About these data: all values are estimated by a machine-learned model of the named method and are neither calculated nor measured. Some random noise has been added.

Q: What is the ML-estimated r2SCAN segregation energy (final minus initial energy as the dopant leaves the semiconductor interior for the best interface site) for Au at an interstitial site at the interface of ZrGe₂ on Ge (111) (remark: an idealized interface)? A: about -2.1 eV.
For a system consisting of a single Be atom replacing Si at the La₂O₃/Si (100) interface (remark: an idealized interface; a learned potential made the glass), the ML-estimated r2SCAN interface segregation energy is -0.78 eV.
The value we adopt for the ML-estimated r2SCAN segregation energy (best interface site versus semiconductor bulk, negative values favour pile-up) of Li at an interstitial site at the interface of Ru (hcp) on SiGe (110) (remark: an idealized interface) is -1.5 eV.
In ML-estimated HSE06, the E_bind (positive = bound) for neutral defects associated with Ta at an interstitial site neighboring a substitutional Cu dopant in germanium (Ge) is about 2.67 eV.
For the Ta (110)/TiO2-terminated SrTiO₃ (001) boundary decorated with an amount of B equivalent to 0.45 ML (remark: this method failed a lab check: a work of adhesion's change between two substrates), the relaxed separation work expected from ML-estimated r2SCAN+rVV10 is 2.95 J m-2.
Question: For interstitial Mo next to interstitial vanadium in rutile TiO2 (P42/mnm), what is the binding energy of the complex (energy cost of separating the pair) for neutral pair from neutral constituents in ML-estimated HSE06? Answer: 0.2 eV.
ML-estimated r2SCAN | interstitial Cr sitting between the Y₂O₃ film and the Si (100) surface (remark: an idealized interface; a learned potential made the glass) | interfacial dopant segregation energy | about -0.17 eV
For the Cl_O–Sb_O pair in theta-aluminium oxide, the ML-estimated HSE06 binding energy (positive if they attract) (between neutral defects) is 1.4 eV.
In the ML-estimated HSE06 description of the nearest-neighbour configuration of a vacant S site and one B atom adsorbed on the sheet in monolayer WS₂, the pairing energy (isolated neutral defects minus neutral pair, positive if bound) is about 4.0 eV.
With exchange and correlation described by ML-estimated HSE06, the binding energy of the complex (neutral pair from neutral constituents, energy released on pairing) for Ni on Hf's site next to interstitial H in HfO2 (Pca21) is 5.59 eV.
ML-estimated HSE06 predicts the overall binding energy for the TeIn3V cluster in diamond-cubic Ge (Fd-3m) (remark: all defects neutral) to be 5.2 eV.
Entry for As on O's site next to interstitial N in Cu2O (Pn-3m): ML-estimated HSE06 pairing energy (> 0 is attractive) for neutral pair from neutral constituents = 1.8 eV.
